Machine-learning estimates, not calculations

[surrogate r2SCAN+rVV10] TaRuSb(110) [F-43m] covered by CuI(110) [F-43m]: ideal work of separation (W_sep) = 1.55 J/m²
[surrogate r2SCAN+rVV10] Zr(0001) deposited on tugarinovite-structured WO2(111) (remark: this method has passed no lab check, and failed one on pairs that react): separation work = 3.38 J/m²
[surrogate r2SCAN+rVV10] SrSi6N8(110) [Imm2] covered by Ti2N(110) [P4_2/mnm] (remark: this method failed a lab check: work of separation): ideal work of separation (W_sep) = 4.42 J/m²
[surrogate r2SCAN+rVV10] I-42d CuInSe2(101) on I-42d ZnSnAs2(101): ideal work of separation (W_sep) = 0.82 J/m²
[surrogate r2SCAN+rVV10] I4/mcm Ta2Si(112) on F-43m InAs(111)A (remark: this method failed a lab check: work of separation): ideal work of separation (W_sep) = 2.55 J/m²
[surrogate r2SCAN+rVV10] Pd(110) [Fm-3m] covered by Ru(10-11) [P6_3/mmc]: ideal work of separation (W_sep) = 4.24 J/m²
[surrogate r2SCAN+rVV10] Fd-3m ScNi2(110) on P42/mnm TaO2(110): ideal work of separation (W_sep) = 3 J/m²
[surrogate r2SCAN+rVV10] K2PdCl4(001) [P4/mmm] covered by CsCl(110) [Pm-3m]: ideal work of separation (W_sep) = 0.3 J/m²
[surrogate r2SCAN+rVV10] P63/mmc Ti2AlN(0001) on Fd-3m LaNi2(100): ideal work of separation (W_sep) = 3.65 J/m²
[surrogate r2SCAN+rVV10] CuAlSe2(101) [I-42d] covered by Cu(111) [Fm-3m] (remark: this method failed a lab check: work of separation): ideal work of separation (W_sep) = 1.32 J/m²
[surrogate r2SCAN+rVV10] Cu3Sn(001) [Pmmn] covered by Nb5Se4(110) [I4/m]: ideal work of separation (W_sep) = 1.12 J/m²
[surrogate r2SCAN+rVV10] ScAlN2(010) [Pmc2_1] [wurtzite (10-10)] covered by Mo3Al2C(110) [P4_132] (remark: this method failed a lab check: work of separation): ideal work of separation (W_sep) = 3.08 J/m²
[surrogate r2SCAN+rVV10] InGaO3(0001) [P6_3/mmc] covered by Cr2AlC(0001) [P6_3/mmc] (remark: this method failed a lab check: work of separation): ideal work of separation (W_sep) = 2.59 J/m²
[surrogate r2SCAN+rVV10] R-3m BaGeF6(11-20) on I-42m Zr3GeO8(101): ideal work of separation (W_sep) = 0.91 J/m²
[surrogate r2SCAN+rVV10] Fm-3m NdSe(100) on R-3c Ti2O3(01-12): ideal work of separation (W_sep) = 1.31 J/m²
[surrogate r2SCAN+rVV10] NiAl(110) deposited on B-terminated aluminium diboride-structured ScB2(11−21) (remark: this method has passed no lab check, and failed one on pairs that react): separation work = 3.52 J/m²